Estimated by a model fitted to DFT

a tetragonal CrO₂ (110)/hexagonal CrSi₂ (101̄0) stack was studied in surrogate r²SCAN+rVV10 (remark: this method failed a lab check: work of separation), where its work of separation equals 3.03 J m-2.